Approximate values from a learned model for possibly hypothetical materials (not simulated directly):

Q: What does ML-r²SCAN give for the (001) surface of In2CrO5 (space group Pnma) (from the bulk band edges)?
A: The IP is 6.07 eV.

Q: What does ML-r²SCAN give for a (010)-oriented surface of SrAl4O7 (strontium dialuminate) (space group Pmn21) (from the bulk band edges)?
A: The IP is 7.26 eV.